Machine-learning estimates, not calculations

Crystal	Space group	System	Functional	Result
monoclinic ZrO2	-	Se_O bound to a nearest-neighbour O vacancy, q = 0	ML-HSE06	migration enthalpy 2.91 eV
Si2N2O	-	Bi interstitial, q = +1, orthorhombic	ML-r2SCAN	energy barrier for diffusion (excluding formation) 0.95 eV
ZnS	-	Ge on Zn moving with a neighbouring V_Zn carrying total charge 0, zinc-blende	ML-HSE06	energy barrier for diffusion (excluding formation) 1.93 eV
wurtzite AlN	-	As_Al-V_Al pair in the -1 charge state	ML-r2SCAN	rate-limiting migration barrier 2.94 eV
TiO2	I41/amd	Ta on interstitial sites in charge state +3, anatase	ML-predicted r2SCAN	migration energy 1.66 eV
GaP	-	Lu_Ga–V_Ga pair carrying total charge -3, zinc-blende	surrogate r2SCAN	migration barrier 2.27 eV
wurtzite BeO	-	+1 state of diffusing Sb interstitials	ML-predicted HSE06	migration barrier 1.68 eV
Ge	Fd-3m	vacancy-mediated H diffusion, diamond-cubic, on Ge's site, paired with a vacancy of Ge, charge -1	ML-r2SCAN	energy barrier for diffusion (excluding formation) 1.33 eV
Si	-	Cd on Si moving with a neighbouring V_Si in charge state +1, diamond-cubic	ML-estimated HSE06	kinetic barrier to long-range diffusion 1.73 eV
NiSi	Pnma	I_Ni–V_Ni pair, orthorhombic	ML-predicted r2SCAN	migration enthalpy 2.36 eV
C	Fd-3m	migration of interstitial Cr, diamond-cubic, charge 0	estimated r2SCAN	migration barrier 2.65 eV
ZrSiO4	-	As_int in charge state -1, zircon-type	surrogate r2SCAN	migration enthalpy 0.63 eV
zinc-blende CdTe	-	mobile interstitial Co in charge state +1	ML-HSE06	migration enthalpy 0.51 eV
MgO	-	+1 state of Na atom at an interstitial site, rock-salt	surrogate r2SCAN	migration barrier 1.18 eV
LaAlO3	-	+3 state of Ga in interstitial configuration, rhombohedral	surrogate r2SCAN	rate-limiting migration barrier 0.93 eV
BN	F-43m	Be interstitial with charge +2, zinc-blende	estimated r2SCAN	rate-limiting migration barrier 1.41 eV